A machine-learned model estimated all of the following values to approximate the stated functional; they are not calculations or measurements. Some random noise has been added.

For Cu at an interstitial site at the plane of contact between amorphous Al2Ti2O7 and Si(001) (remark: an idealized interface; a learned potential made the glass), estimated r2SCAN gives the segregation energy (negative when the best interface site is more stable than a site inside the semiconductor) as -0.4 eV.
The short answer is that the estimated r2SCAN dopant segregation energy for an extra Cr atom between lattice sites at the ScPt/SiGe(001) interface (remark: an idealized interface) is -1.86 eV.
For reference, the estimated r2SCAN segregation energy for an extra Pd atom between lattice sites sitting between the NbAl3 film and the Si(111) surface (remark: an idealized interface) is -1.96 eV.
The entry for the Zn_Si substitutional defect at the interface of Rh on Si(001) (remark: an idealized interface) records the estimated r2SCAN interface segregation energy (referenced to the dopant inside the semiconductor, negative if the best interface site attracts it) as -1.9 eV.
Note on substitutional Be at the boundary between SiGe(110) and a film of V3Ge (relaxed from COD 1538974) (remark: an idealized interface): segregation energy per atom (most stable interface position minus a position inside the semiconductor) with estimated r2SCAN is about -1.07 eV.
Going by estimated r2SCAN, the segregation energy per dopant atom for one Co atom in an interstitial position in the interfacial region of Ta3Sn/Si(110) (remark: an idealized interface) should be about -2.9 eV.
System: the Mo3Ge/SiGe(110) heterointerface hosting an interstitial O atom (remark: an idealized interface); functional: estimated r2SCAN; segregation energy per atom (most stable interface position minus a position inside the semiconductor): about -0.4 eV.
For a system consisting of B on the Si sublattice at the interface of HfGe on SiGe(001) (remark: an idealized interface), the estimated r2SCAN segregation energy (best interface site versus semiconductor bulk, negative values favour pile-up) is about -0.43 eV.
If you need the bulk-to-interface transfer energy (dopant energy at the best interface site minus that in the semiconductor) for a single Be atom replacing Si where Hf meets SiGe(001) (remark: an idealized interface), estimated r2SCAN gives -1.30 eV.
Modelling the Ti (hcp)/Si(110) heterointerface hosting the Mg-on-Si substitution (remark: an idealized interface) with estimated r2SCAN, one finds that the segregation energy (energy change on moving the dopant from inside the semiconductor to its most stable interface site) is -3.3 eV.
If estimated r2SCAN is used for the ScAs/Si(001) heterointerface hosting an extra Zn atom between lattice sites (remark: an idealized interface), the resulting dopant segregation energy (positive if the dopant prefers the semiconductor interior to every interface site) is -1.1 eV.
